formula, symmetry, system, theory, remark, result
ZnInGaO4, Cmcm, "Sm on In's site, in the growth that favours it most", ML-r2SCAN with HSE06 band edges, further charges may be stable, formation energy (EF = Eg/2) 0.68 eV
HoLuV₂O₈, Pmmm, "Lu on the vanadium site, in the growth that favours it most", ML-r2SCAN with HSE06 band edges, further charges may be stable, formation energy (EF = Eg/2) 3.64 eV
Ge₄Se₃S, P1̄, "Al incorporated on the Ge sublattice, in the growth that favours it most", ML-r2SCAN+rVV10 with HSE06 band edges, further charges may be stable, formation energy (EF = Eg/2) 1.62 eV
Ga₂O₃, C2/m, Sn incorporated on the Ga sublattice, "an ML model of the study of a defect (r2SCAN, against HSE06's band edges)", further charges may be stable, E_f(defect) at EF = (EV + EC)/2 for the most favorable chemical potentials -0.73 eV
stannite Cu₂CdGeTe₄, -, "Mg incorporated on the Cu sublattice, in the growth that favours it most", ML-r2SCAN+rVV10 with HSE06 band edges, further charges may be stable, formation energy (EF = Eg/2) 0.58 eV
β-SrAl₂O₄, P6₃, "Li incorporated on the Sr sublattice, in the growth that favours it most", ML-r2SCAN with HSE06 band edges, further charges may be stable, formation energy (EF = Eg/2) 1.16 eV
LaVO4, P21/c, "F on O's site, in the growth that favours it most", ML-r2SCAN with HSE06 band edges, further charges may be stable, formation energy (EF = Eg/2) -0.12 eV
Cs₂BeO₂, P2₁/c, H interstitial, "an ML model of the study of a defect (r2SCAN, against HSE06's band edges, with one trapped carrier's self-interaction removed)", further charges may be stable, E_f(defect) at EF = (EV + EC)/2 for the most favorable chemical potentials 0.84 eV
orthorhombic Ca₂Sn, -, "Li incorporated on the Ca sublattice, in the growth that favours it most", ML-r2SCAN with HSE06 band edges, further charges may be stable, formation energy (EF = Eg/2) 0.03 eV
SrCTeO₆, P312, "Te interstitial, in the growth that favours it most", ML-r2SCAN with HSE06 band edges, further charges may be stable, formation energy (EF = Eg/2) 3.79 eV
Mg2Cd3TeS4, I-4m2, "Ho on Cd's site, in the growth that favours it most", ML-r2SCAN+rVV10 with HSE06 band edges, further charges may be stable, formation energy (EF = Eg/2) 1.08 eV
Ga₂SiS, I4̄2d, "F incorporated on the S sublattice, in the growth that favours it most", ML-r2SCAN with HSE06 band edges, further charges may be stable, formation energy (EF = Eg/2) 1.78 eV
Mg3Zn12SnSe16, I-43m, "Zn on Se's site, in the growth that favours it most", ML-r2SCAN+rVV10 with HSE06 band edges, further charges may be stable, formation energy (EF = Eg/2) 2.91 eV
CuHgBe2AlTe5, C222, interstitial Ag, "an ML model of the study of a defect (r2SCAN, against HSE06's band edges)", further charges may be stable, E_f(defect) at EF = (EV + EC)/2 for the most favorable chemical potentials 1.71 eV
Mg2Ti3O8, P63mc, interstitial Li, "an ML model of the study of a defect (r2SCAN, against HSE06's band edges)", further charges may be stable, E_f(defect) at EF = (EV + EC)/2 for the most favorable chemical potentials -1.54 eV
TiGe₂N₄, P2₁/m, "N on the Ge site, in the growth that favours it most", ML-r2SCAN with HSE06 band edges, further charges may be stable, formation energy (EF = Eg/2) 6.71 eV